- Ta2O5(110) covered by MgF2(100), coincidence cell 2: ML-r2SCAN+rVV10 with HSE06 band edges valence-band offset (MgF2 minus Ta2O5) -3.40 eV
- CdSnAs2(110) covered by GdNbO4(110), coincidence cell 2: ML-r2SCAN+rVV10 with HSE06 band edges (remark: 4f levels left out) valence-band offset (GdNbO4 minus CdSnAs2) -2.62 eV
- Cmc21 Ge2ON2(010) on F-43m GaN(100): ML-r2SCAN+rVV10 with HSE06 band edges valence-band offset (Ge2ON2 minus GaN) -0.74 eV
- BaAgSb(0001) covered by Xe(100): ML-r2SCAN+rVV10 with HSE06 band edges valence-band offset (Xe minus BaAgSb) -6.37 eV
- WSe2(0001) covered by YSF(10-10): ML-r2SCAN+rVV10 with HSE06 band edges valence-band offset (YSF minus WSe2) -2.04 eV
- CaTe(100) covered by GaAs(110): ML-r2SCAN+rVV10 with HSE06 band edges valence-band offset (GaAs minus CaTe) 0.12 eV
- CaO2(001) covered by SiC2N4(110): ML-r2SCAN+rVV10 with HSE06 band edges valence-band offset (SiC2N4 minus CaO2) -0.80 eV
- KZnF3(110) covered by Ca2Si(100): ML-r2SCAN+rVV10 with HSE06 band edges valence-band offset (Ca2Si minus KZnF3) 5.19 eV
- C2/c MgGeO3(110) on Fm-3m PbSe(100), fit 2: ML-r2SCAN+rVV10 with HSE06 band edges valence-band offset (MgGeO3 minus PbSe) -3.54 eV
- Ge(111) covered by KCl(110), coincidence cell 3: ML-r2SCAN+rVV10 with HSE06 band edges valence-band offset (KCl minus Ge) -4.29 eV
- SrMoO4(112) covered by OsAs2(010): ML-r2SCAN+rVV10 with HSE06 band edges valence-band offset (OsAs2 minus SrMoO4) 3.03 eV
- AlP(111)B covered by BaS3(100): ML-r2SCAN+rVV10 with HSE06 band edges valence-band offset (BaS3 minus AlP) 0.18 eV
- Pmn21 Cu2ZnSiS4(010) on R-3m Bi2Te2Se(0001), fit 2: ML-r2SCAN+rVV10 with HSE06 band edges valence-band offset (Cu2ZnSiS4 minus Bi2Te2Se) -0.44 eV
- Fm-3m NaBr(100) on I-42d CuBS2(110): ML-r2SCAN+rVV10 with HSE06 band edges valence-band offset (NaBr minus CuBS2) -1.23 eV
- Cmce Bi2TeO6(010) on R-3m RbLaO2(10-14): ML-r2SCAN+rVV10 with HSE06 band edges valence-band offset (Bi2TeO6 minus RbLaO2) -0.34 eV
- As2Se3(010) covered by ZnGeP2(100): ML-r2SCAN+rVV10 with HSE06 band edges valence-band offset (ZnGeP2 minus As2Se3) 0.30 eV